Machine-learning estimates, not calculations

3C-SiC [F-43m], S on C's site next to interstitial Fe | estimated HSE06 | neutral-state association energy 0.06 eV
bixbyite In2O3, La_In-Na_In pair | ML-predicted HSE06 | pair binding energy (La_In(0) + Na_In(0) → La_In–Na_In(0)) 0.6 eV
rutile GeO2 [P42/mnm], Ba_Ge-C_i pair | ML-HSE06 | binding energy when E_F lies at the valence band's top 0.74 eV
monoclinic HfO2, Mn_Hf-Y_Hf complex | estimated HSE06 | binding energy (positive if they attract) (Mn_Hf(+2) + Y_Hf(-1) → Mn_Hf–Y_Hf(+1)) 0.65 eV